Learned estimates of DFT results for materials that may not exist (not calculations)

[ML-r2SCAN] Ca₂Be₂CeO₆ (space group C2/m, #12), (001) face: r²SCAN adsorption energy of F = 0.8 eV
[ML-r²SCAN+rVV10 with HSE06 band edges] P6₃mc ZnO(112̄0) contacted by Fm3̄m ThN(111) (remark: this method failed a lab check): n-type Schottky barrier height = -0.1 eV